Estimates, from a fitted model

For each compound: ML-estimated lattice thermal conductivity [W/(m K)]; ML-estimated bulk modulus [GPa]; ML-estimated formation enthalpy [eV/atom]
Nb$_{0.2125}$Se$_{0.6375}$CoSb, 3.5 115 -0.37
Sr5Al2Y6, 1.6 29.4 -0.16
R-3m Cu$_{0.01}$Sb$_{0.12}$Bi$_{1.88}$Te$_{2}$S, 0.73 39.5 -0.22
CeNi$_{0.76}$Au$_{0.04}$Cd$_{2}$, 2.1 69 -0.36
As$_{2}$MgSn, 9 54 -0.37
CoFeS, 9 130 -0.38
Na$_{0.18}$Li$_{2.82}$LaBi$_{2}$, 1.8 40.1 -0.81
Mg$_{2}$Sb$_{2}$Se$_{6}$, 1.3 33.5 -0.67